Output of a DFT surrogate for possibly hypothetical materials.

ML-DFT (r2SCAN) run on Ca-Zn-Pd-Pt compound Ca2Zn2PdPt (Pnma) finished: K0 = 73 GPa
ML-r2SCAN+rVV10 run on Sn4Cd3CuAg8Te12S4 (Cm) finished: K0 = 46.3 GPa
ML-r2SCAN+rVV10 run on Cu3TaTe4 (copper tantalum telluride) (Fmm2) finished: K0 = 37.9 GPa
ML-DFT (r2SCAN) run on La7Pt2S2 (Imm2) finished: K0 = 55 GPa